Estimates for ideal, clean interfaces

1. Ni3P(110)/Ni3S2(21-31) stack: estimated r²SCAN+rVV10 work of separation 1.5 J/m²
2. NdOBr(001)/LiBr(100) stack: estimated r²SCAN+rVV10 work of separation 0.3 J/m²